Estimated by a model fitted to DFT

Compound & Space group & Case & Method & Migration barrier [eV] \\
\hline
cuprite Cu$_{2}$O & Pn$\bar{3}$m, No. 224 & Ga$_\text{i}$ migration, 1+ charge state & ML-DFT-HSE06 & 0.5 \\